Surrogate-model predictions

Within surrogate r2SCAN+rVV10, P63/mmc Be(10-11) on Fd-3m Ge(110) (remark: this method failed a lab check: work of separation) is found to have a work of separation of 2.04 J/m². Within surrogate r2SCAN+rVV10, Zr (0001) (P63/mmc) deposited on SrPo (100) (Fm-3m) (remark: this method failed a lab check: work of separation) is found to have a work of separation of 1.27 J/m². Within surrogate r2SCAN+rVV10, Sr (0001) (P63/mmc) deposited on SrZnF4 (112) (I41/a) (remark: this method failed a lab check: work of separation) is found to have a work of separation of 1.54 J/m². Within surrogate r2SCAN+rVV10, Co2FeSi (100) (Fm-3m) deposited on RuAs2 (101) (Pnnm) (remark: this method failed a lab check: work of separation) is found to have a work of separation of 3.19 J/m².